# Surrogate-model predictions for known or invented materials (not first-principles results)

When rhombohedral TaWN2 (R-3m, #166) is calculated with ML-r2SCAN, the bulk modulus is 356 GPa.

When orthorhombic VIrGe(100) surface (Pnma, #62) is calculated with ML-r2SCAN, the work function is 3.98 eV.